Machine-learning estimates, not calculations

Calculations on orthorhombic BaAg2(121)/fcc Cu(100) with ML-predicted r2SCAN+rVV10 yield a work of separation of 2 J/m².
Calculations on tetragonal Ta2B(101)/orthorhombic PbBr2(001) with ML-predicted r2SCAN+rVV10 (remark: this method failed a lab check: work of separation) yield a work of separation of 1.7 J/m².
With ML-predicted r2SCAN+rVV10, we obtain for tetragonal Ti5Te4(110)/NaCl-type TbAs(100) a work of separation of 0.7 J/m².
Calculations on Pnma PdGe(111) on Pm-3m NiAl(110) with ML-predicted r2SCAN+rVV10 yield a work of separation of 2.4 J/m².
Calculations on tetragonal AgYTe2(101)/orthorhombic GeS(100) with ML-predicted r2SCAN+rVV10 yield a work of separation of 0.3 J/m².
Calculations on cubic CdSe(100)/cubic RbMnF3(100) with ML-predicted r2SCAN+rVV10 yield a work of separation of 0.7 J/m².
Calculations on MAX-phase V2GaC(0001)/triclinic Ca2V2O7(001) with ML-predicted r2SCAN+rVV10 (remark: this method failed a lab check: work of separation) yield a work of separation of 2.5 J/m².
With ML-predicted r2SCAN+rVV10, we obtain for Cmcm CaPtO3(010) on I41/amd CaCrO4(101) a work of separation of 2 J/m².